# Neural-network predictions for materials that may not exist

compound	symmetry	theory	result
Cs5Na15AgBi8Pd3	R-3m, #166	ML-r2SCAN+rVV10	elastic constant (C13) 9 GPa
WOBr4	I4	ML-r2SCAN+rVV10	widest phonon gap 306 cm-1